| Compound | Symmetry | Theory | Plasma frequency ωp [eV] |
|---|---|---|---|
| BiIr2Pt4 intermetallic | #12 | ML-r2SCAN | 3.60 |
| Rb3HfZr2Cu6 | P2/m | ML-r2SCAN | 2.51 |
| Y3Ga2Si4Ag2 | #123 | ML-r2SCAN | 3.69 |
| TiNb3Ga2C2 (titanium niobium gallium carbide) | #156 | ML-r2SCAN | 3.62 |
| Pd2AlBi | P4/nmm | ML-r2SCAN | 5.45 |
| ThCu3 intermetallic | #194 | ML-r2SCAN | 3.69 |
| WNi4Pd intermetallic | #216 | ML-r2SCAN | 3.19 |
| Ca2AuAl2 intermetallic | #12 | ML-r2SCAN | 3.40 |